Within ML-r²SCAN, As2PtZn6 (space group Pmm2, orthorhombic) is found to have an ε2 at 2 eV excluding the intraband (Drude) term of 17.2.

Within ML-r²SCAN, Ni2Al3Zn4 (space group C2/m) is found to have an ε2 at 2 eV excluding the intraband (Drude) term of 25.5.

Ca2GaCu3 (space group Cm, monoclinic) was studied in ML-r²SCAN, where its ε2 at 2 eV excluding the intraband (Drude) term equals 16.3.

SrBaPt (space group Pmmn) was studied in ML-r2SCAN+rVV10, where its ε2 at 2 eV excluding the intraband (Drude) term equals 7.3.

Within ML-r²SCAN, V2WGe (space group P21/m) is found to have an ε2 at 2 eV excluding the intraband (Drude) term of 25.8.

Pu6Sb5Te (space group C2/m, monoclinic) was studied in ML-r2SCAN+rVV10, where its ε2 at 2 eV excluding the intraband (Drude) term equals 12.1.

BaYPt10 (space group Pmmm) was studied in ML-r²SCAN, where its ε2 at 2 eV excluding the intraband (Drude) term equals 22.6.

MoCo6Ge (space group P-6m2, hexagonal) was studied in ML-r²SCAN, where its ε2 at 2 eV excluding the intraband (Drude) term equals 38.7.